# Machine-learning estimates for materials that may not exist

Task: estimate the ML-RPBE result for the (01-12) surface of AlGeO2 [R-3m].
Answer: DFT-RPBE CO adsorption energy -0.27 eV

Q: What does ML-r²SCAN give for the V(La)^{×} defect in CaLa2Se4 [Fd-3m, No. 227] (lanthanum-rich environment)?
A: The formation enthalpy is 9.31 eV.

Q: What does ML-r2SCAN with hybrid band edges give for a-Hf0.7Al0.3O1.85 deposited on AlGaAs2 (remark: a learned potential made the glass; this method failed a lab check)?
A: The CBO (insulator relative to the semiconductor) is 1.47 eV.

Task: estimate the ML-r2SCAN+rVV10 result for Pmmn Ag3Sn(100) on P4/nmm BaHBr(001) (remark: this method failed a lab check).
Answer: work of separation 0.35 J m-2

Task: estimate the ML-r2SCAN+rVV10 result for amorphous Sn83Zn17 oxide (remark: a learned potential made the glass).
Answer: Young modulus 125 GPa

Task: estimate the ML-GGA-PBEsol result for Mg22In27Ga11Rh12 [P-1, No. 2].
Answer: elastic shear modulus 30.7 GPa

Task: estimate the ML-r²SCAN result for a crystalline IrMo gate on a-Al2O3 (remark: a learned potential made the glass).
Answer: rigid work of separation 2.37 J m-2

Task: estimate the ML-r²SCAN result for the HfZrCo2 (111) surface [P4/mmm, No. 123].
Answer: surface energy γ 2.23 J m-2

Task: estimate the ML-HSE result for the Ti(Cu) defect in La3CuGeSe7 [P6_3, No. 173] (remark: further charges may be stable).
Answer: (+1/0) CTL above the VBM 1.83 eV

Task: estimate the ML model of the study of a defect (r2SCAN+rVV10, against HSE06's band edges) result for the Rb(i) defect in As4S4 [C2/c, No. 15] (remark: further charges may be stable).
Answer: defect formation energy at mid-gap under the most favorable growth conditions 2.12 eV

Q: What does ML-RPBE give for the Nb4Ca4Ge7 (100) surface [I4/mmm, No. 139]?
A: The H adsorption energy (RPBE) is -0.79 eV.

Q: What does ML-r2SCAN with HSE06 band edges give for the Hf5Ge3/GaN(000-1) interface (remark: this method failed a lab check)?
A: The φBn is 0.89 eV.